Output of a DFT surrogate for known or invented materials (not first-principles results)

With ML-r²SCAN, we obtain for MgEr on top of InAs (001) an interface energy E$_{int}$ of -1.7 J/m².